Q: What does ML-HSE give for TlCuHfS3 (space group Cmmm)?
A: The ε_∞ is 7.78.

Q: What does ML-HSE give for K4MoOsCl8O4 (space group P-3)?
A: The ε_∞ is 2.95.